Compound; Symmetry; Method; Result
Ba3 Ge5 K2 O11; #146; ML-r²SCAN; mean polar LO phonon energy 39.4 meV
Ca2MgRu3Ge4; P-4m2; ML-r²SCAN; solar absorptance of an opaque sample 45.8 %